Estimated by a model fitted to DFT

{"compound": "ZnSnAs2 (110)/NdOBr (001)", "method": "ML-r2SCAN+rVV10", "separation work [J/m²]": 0.3}